Estimated by a model fitted to DFT

[surrogate HSE06] zircon, ZrSiO4, Sr substituting for Si beside Fe on the Zr site: pair binding energy (Fe_Zr(-1) + Sr_Si(-1) → Fe_Zr–Sr_Si(-2)) = 0.76 eV
[estimated HSE06] diamond-cubic Ge (Fd-3m), one Y atom in place of a host Ge atom and Bi occupying one Ge site side by side: binding energy of the pair in charge state 0 = 0.43 eV
[estimated HSE06] SiGe, ordered as zinc blende (the real alloy is random), complex of Pt at a Si site and an extra, interstitial H atom: binding energy associated with Pt_Si(-1) + H_i(+1) → Pt_Si–H_i(0) = 1.06 eV
[surrogate HSE06] zircon-type HfSiO4, one H atom in an interstitial position with S substituting for O as its nearest neighbour: binding energy (positive if they attract) (S_O(0) + H_i(+1) → S_O–H_i(+1)) = 0.47 eV